Approximate values from a learned model for materials that may not exist (not calculations)

| Formula | Space group | Theory | Estimated band gap [eV] |
|---|---|---|---|
| CaAs2N4 | R-3 | ML-HSE06 | 4.0 |